At the ML-r²SCAN+rVV10 with HSE06 band edges level, Zn2V2O7(110) (C2/m)/RbLuS2(0001) (R-3m) shows a valence offset (film less substrate) of -2.98 eV.
According to ML-r²SCAN+rVV10 with HSE06 band edges, MgO(100) (Fm-3m)/CdP2(100) (Pna21), fit 3 has a valence offset (film less substrate) of -2.01 eV.
At the ML-r²SCAN+rVV10 with HSE06 band edges level, RbF(100) (Fm-3m)/Ca3Ti2O7(110) (Cmc21) shows a valence offset (film less substrate) of -2.69 eV.
At the ML-r²SCAN+rVV10 with HSE06 band edges level, MgBr2(0001) (P-3m1)/CuGaSe2(110) (I-42d), fit 2 shows a valence offset (film less substrate) of -2.32 eV.
At the ML-r²SCAN+rVV10 with HSE06 band edges level, Xe(110) (Fm-3m)/SrTiO3(100) (Pm-3m), fit 2 shows a valence offset (film less substrate) of -1.21 eV.
According to ML-r²SCAN+rVV10 with HSE06 band edges, BaWO4(112) (I41/a)/CuAlO2(11-20) (P63/mmc) has a valence offset (film less substrate) of -2.89 eV.
At the ML-r²SCAN+rVV10 with HSE06 band edges level, PbCl2(001) (Pnma)/PdS2(001) (Pbca) shows a valence offset (film less substrate) of -1.96 eV.
According to ML-r²SCAN+rVV10 with HSE06 band edges, BaS3(100) (P-421m)/HfSiO4(100) (I41/amd) has a valence offset (film less substrate) of 3.06 eV.